Approximate values from a learned model for possibly hypothetical materials (not first-principles results):

With ML-r²SCAN, we obtain for Pt2Ti5C4 (R-3m, no. 166) a bulk elastic modulus of 229 GPa.
Calculations on CsP4 (P-1, no. 2) with ML-r²SCAN+rVV10 yield an estimated electronic band gap of 1.4 eV.
Calculations on C10H18P2Sn (C2/c, no. 15) with ML-r²SCAN+rVV10 yield a bulk elastic modulus of 10 GPa.
Calculations on paired N-on-H and H-on-N antisites in C6HCl4NO2 (P-1, no. 2) (charge: 0) with ML-r²SCAN+rVV10 yield a formation energy of a close antisite pair of 1.1 eV.
With ML-r²SCAN, we obtain for crystalline ZrW on amorphous Al2O3 (remark: a learned potential made the glass; this method failed a lab check) an effective metal work function of 3.8 eV.
Calculations on VCr2F8·2H2O (C2/c, no. 15) with ML-r²SCAN+U yield an estimated electronic band gap of 1.7 eV.
Calculations on β-ZrMo2O8(001) covered by hexagonal tungsten diboride (0001) with ML-r²SCAN+rVV10 with HSE06 band edges (remark: this method failed a lab check) yield an n-type SBH of 0.5 eV.
With ML-r²SCAN, we obtain for Na3TlPt2Se4 (P-1) an effective mass of electrons of 0.5 m₀.
Calculations on Au vacancy in AuVSe2 (P63/mmc) with ML-r²SCAN+rVV10 with HSE06 band edges (remark: further charges may be stable) yield an acceptor ionization energy (0/-) of 0.1 eV.
With ML-r²SCAN+rVV10 and HSE06, we obtain for C12H14CuN4O5 (C2, no. 5) a high-frequency dielectric constant ε_∞ of 2.8.
With ML-r²SCAN, we obtain for a neutral C vacancy (V(C)) in CoGaGd2C4 (P-4m2, no. 115) (C-rich) an energy of formation of 0.7 eV.
With ML-r²SCAN with hybrid band edges, we obtain for the interface between a-Tb0.7Ru0.3ON0.43 and 4H-SiC (remark: a learned potential made the glass; this method failed a lab check; 4f levels left out) an electron tunneling barrier of -0.5 eV.
With ML-r²SCAN+rVV10, we obtain for Ti3Sc3N5 (Pma2, no. 28) a bulk elastic modulus of 204 GPa.
With ML-HSE06 + spin-orbit coupling, we obtain for ZnS0.25Se0.75/Zn0.1875Mg0.8125S0.5625Se0.4375 on MgS0.875Se0.125(001) (remark: this method failed a lab check) a valence-band offset (first layer minus the second layer) of 0.9 eV.
With ML-r²SCAN and r²SCAN+rVV10, we obtain for VO(AsO4) (vanadyl arsenate) (P21/c, no. 14) a high-frequency dielectric constant ε_∞ of 4.1.
With ML-r²SCAN, we obtain for SrSeO4 (strontium selenate) (Pnma, no. 62) (at a temperature of 300 K) a lattice thermal conductivity without isotope scattering of 1.2 W m⁻¹ K⁻¹.